Estimates, from a fitted model

compound | ML-estimated band gap energy [eV]
ZnW0.8Mo0.2O4 = 3.4
CuSiN2 = 2.4
TiAgSe2 = 0.44
orthorhombic KPtAsO5 (Pna2_1) = 2.3
Na0.4K0.6CdSb = 0.50
tetragonal Ba2Tb0.9Dy0.1NbO6 (I4/m) = 3.8
Rh(SiP)3 = 1.7
Ag3BiS3 (P21/c) = 1.5
tetragonal Cu1.78Li0.22ZnSnS4 (I-4) = 1.5
HoV(TiO4)2 = 3.1
BiAgOTe (P4/nmm) = 0.55
monoclinic MgNaPS4 (P2_1/c) = 3.5
Na0.4H0.6TiFeO4 = 2.1
Ca2ZnP2 = 1.8
SnWS4 = 1.3
NaIn5C8 = 1.5
Ba2As1.28Sb0.72O5 = 3.0
hexagonal Sn0.45Si2.55Sb4 (P6_3/m) = 0.46
Sn0.58Ca0.42S = 1.6
YBi2Cl0.92Br0.08O4 = 2.5
Cs2Ti0.96Ni0.04Cl6 = 2.3
Mg0.94Mn0.06Cl2 = 6.1
ZnTe2 = 1.1
Ho9Bi5O5 = 0.27
cubic Fe0.04Mg0.96Yb2Se4 (Fd-3m) = 2.1
EuCdSiS4 = 2.6
BiS3Si = 1.3
tetragonal Mg0.97Cu0.03F2 (P4_2/mnm) = 7.8
Zn3InP3 = 1.1
Ba2GdBiSe5 = 1.6
trigonal ZrSe1.85Te0.15 (P-3m1) = 0.80
Tm2O2(CH2) = 3.0